pretty sure the ML-estimated compression modulus of CoF15Mo2Rb is 19.1 gigapascals
pretty sure the ML-estimated average volume per atom of Al5Nb7Sm6 is 21.8 Å^3
pretty sure the ML-estimated heat of formation of Fe2TiAs is -0.49 eV per atom
pretty sure the ML-estimated Debye temperature of OPd2 is 219 K
pretty sure the ML-estimated Young's modulus of Nb2.7Mn0.3 [P63/mmc] is 75 GPa
pretty sure the ML-estimated electrical resistivity of Rh2HoGe2 is 29 μΩ cm
pretty sure the ML-estimated highest optical phonon frequency of P2/c Sr7Ce2Cl2O17 is 830 cm⁻¹
pretty sure the ML-estimated thermal expansion coefficient of CoTbS3 is 10.0 10⁻⁶/K
pretty sure the ML-estimated compression modulus of Er2Zr2O7 is 220 gigapascals
pretty sure the ML-estimated band gap of K3AsSe4 is 1.7 electron volts
pretty sure the ML-estimated c-axis lattice constant of I4/mmm Mn2KS2 is 10.01 Å
pretty sure the ML-estimated band gap of SnO1.93Te0.07 (P-3m1) is 3.3 electron volts